# Estimates from a network trained on simulations for possibly hypothetical materials (not simulated directly)

[ML-DFT-r2SCAN] amorphous HfSiO4 covered by crystalline WZrC2, interfacial oxygen 2 nm⁻² (remark: a learned potential made the glass): unrelaxed work of separation = 2.14 J/m²